# Output of a DFT surrogate for possibly hypothetical materials (not calculations)

BeAg4Sn2HgTe2Se6 [P-1], (-212) surface / ML-r2SCAN+rVV10 / surface energy: 0.39 J/m²
ZrTaCo2 [Fm-3m], (211) surface / ML-DFT (r2SCAN) / surface energy: 2.44 J/m²
mercury lithium sulfide (Hg2Li14S7) [P-43m], (110) facet / ML-DFT (r2SCAN) / surface energy: 0.45 J/m²
intermetallic Zr4Tc [I4/m], (310) facet / ML-DFT (r2SCAN) / surface energy: 1.77 J/m²
cesium sodium cadmium telluride (CsNaCdTe2) [Cccm], (011) facet / ML-r2SCAN+rVV10 / surface energy: 0.33 J/m²
C4 Ga1 Re3 Te1 Y4 [Cmcm], (001) facet / ML-DFT (r2SCAN) / surface energy: 1.21 J/m²
SnS [Cc], (011) surface / ML-r2SCAN+rVV10 / surface energy: 0.37 J/m²
vanadium manganese ruthenium silicide (VMnRu4Si2) [R-3m], (10-14) facet / ML-DFT (r2SCAN) / surface energy: 2.67 J/m²
Ba2CdUO6 [Fm-3m], (331) surface / ML-DFT (r2SCAN) / surface energy: 0.96 J/m²
silver bismuth sulfide (Ag5BiS4) [Immm], (103) facet / ML-r2SCAN+rVV10 / surface energy: 0.46 J/m²
Tl2GeF6 [R-3m], (01-12) surface / ML-DFT (r2SCAN) / surface energy: 0.18 J/m²
osmium zirconium silicide (Os2ZrSi) [Fm-3m], (110) facet / ML-DFT (r2SCAN) / surface energy: 2.23 J/m²